Estimated by a model fitted to DFT

LiPb(10-11) grown on Y2GeO5(20-1) by ML-estimated r2SCAN+rVV10 (remark: this method failed a lab check: work of separation) → work per unit area to separate the interface into two free surfaces 0.99 J/m2
Ni3Se2(10-11) grown on PdSi(011) by ML-estimated r2SCAN+rVV10 → work per unit area to separate the interface into two free surfaces 1.45 J/m2
Nb3Au(100) grown on TaN(10-10) (P-62m) by ML-estimated r2SCAN+rVV10 → work per unit area to separate the interface into two free surfaces 5.07 J/m2
TiH2(101) grown on Bi2GeO5(100) by ML-estimated r2SCAN+rVV10 (remark: this method failed a lab check: work of separation) → work per unit area to separate the interface into two free surfaces 2.14 J/m2
InPS4(100) grown on SnSe(100) (Pnma) by ML-estimated r2SCAN+rVV10 → work per unit area to separate the interface into two free surfaces 0.23 J/m2
Ir4Si5(001) grown on PbF4(001) by ML-estimated r2SCAN+rVV10 (remark: this method failed a lab check: work of separation) → work per unit area to separate the interface into two free surfaces 3.79 J/m2
MgBe2N2(0001) grown on BaCO3(100) by ML-estimated r2SCAN+rVV10 → work per unit area to separate the interface into two free surfaces 0.66 J/m2
Ta4AlC3(0001) grown on K(111) by ML-estimated r2SCAN+rVV10 → work per unit area to separate the interface into two free surfaces 1.01 J/m2
Nb3Ge(111) grown on TiSi(001) by ML-estimated r2SCAN+rVV10 → work per unit area to separate the interface into two free surfaces 3.84 J/m2
Pbca HfO2(010) on P2/c MgWO4(110) by ML-estimated r2SCAN+rVV10 → work per unit area to separate the interface into two free surfaces 1.85 J/m2
Zr3AlN(001) grown on B4C(010) by ML-estimated r2SCAN+rVV10 (remark: this method failed a lab check: work of separation) → work per unit area to separate the interface into two free surfaces 4.19 J/m2
YB4(001) grown on Sr(10-10) by ML-estimated r2SCAN+rVV10 → work per unit area to separate the interface into two free surfaces 3.35 J/m2
P63/mmc Ru2B3(10-12) on P42/mnm GeO2(100) by ML-estimated r2SCAN+rVV10 (remark: this method failed a lab check: work of separation) → work per unit area to separate the interface into two free surfaces 1.64 J/m2
P42/mnm MoO2(001) on P-4m2 Ga2AsP(001) [zincblende (100)] by ML-estimated r2SCAN+rVV10 (remark: this method failed a lab check: work of separation) → work per unit area to separate the interface into two free surfaces 1.08 J/m2
TaB2(0001) grown on Ru7B3(11-20) by ML-estimated r2SCAN+rVV10 → work per unit area to separate the interface into two free surfaces 5.74 J/m2
Ba2In2O5(100) grown on Ba2SnO4(001) by ML-estimated r2SCAN+rVV10 → work per unit area to separate the interface into two free surfaces 1.16 J/m2
spinel-structured MgAl2O4(001)/Mg(0001) interface by ML-estimated r2SCAN+rVV10 (remark: this method failed a lab check: a work of adhesion's change between two substrates) → reversible work per unit area to separate the interface into two free surfaces 0.35 J/m2
Nb21S8(110) grown on LuPd(110) by ML-estimated r2SCAN+rVV10 → work per unit area to separate the interface into two free surfaces 2.91 J/m2
rutile-structured ZnF2(100)/Ir(111) interface by ML-estimated r2SCAN+rVV10 (remark: this method has passed no lab check, and failed one on pairs that react) → reversible work per unit area to separate the interface into two free surfaces 0.51 J/m2
ScB2(11-20) grown on ZnO(11-20) by ML-estimated r2SCAN+rVV10 (remark: this method failed a lab check: work of separation) → work per unit area to separate the interface into two free surfaces 2.88 J/m2
ZrIr3(100) grown on Fe(110) by ML-estimated r2SCAN+rVV10 → work per unit area to separate the interface into two free surfaces 5.05 J/m2
MgAg(110) grown on RbLaSe2(10-14) by ML-estimated r2SCAN+rVV10 (remark: this method failed a lab check: work of separation) → work per unit area to separate the interface into two free surfaces 0.74 J/m2
TaIr3(110) grown on ZnV2O6(001) by ML-estimated r2SCAN+rVV10 (remark: this method failed a lab check: work of separation) → work per unit area to separate the interface into two free surfaces 2.15 J/m2
ScGe2(001) grown on PdGe(011) by ML-estimated r2SCAN+rVV10 → work per unit area to separate the interface into two free surfaces 1.82 J/m2
P-3m1 BaMg2Sb2(0001) on R3m Sb2TeSe2(0001) by ML-estimated r2SCAN+rVV10 → work per unit area to separate the interface into two free surfaces 0.38 J/m2
ScPt3(111) grown on PdCoO2(01-15) by ML-estimated r2SCAN+rVV10 → work per unit area to separate the interface into two free surfaces 2.72 J/m2
BaSb2O6(10-12) grown on Ba4Sb2O(001) by ML-estimated r2SCAN+rVV10 → work per unit area to separate the interface into two free surfaces 1.64 J/m2
CoAl(110) grown on CrO2(110) by ML-estimated r2SCAN+rVV10 → work per unit area to separate the interface into two free surfaces 2.46 J/m2
I4/m Zr5Te4(110) on Pm-3m TiIr3(100) by ML-estimated r2SCAN+rVV10 → work per unit area to separate the interface into two free surfaces 2.69 J/m2
cubic ZnS(100) grown on SrTiO3(100) by ML-estimated r2SCAN+rVV10 → work per unit area to separate the interface into two free surfaces 1.23 J/m2
NbRh3(100) grown on Ru5Si3(100) by ML-estimated r2SCAN+rVV10 → work per unit area to separate the interface into two free surfaces 5.05 J/m2
In4Te3(010) grown on InGaSb2(100) [zincblende (110)] by ML-estimated r2SCAN+rVV10 → work per unit area to separate the interface into two free surfaces 0.43 J/m2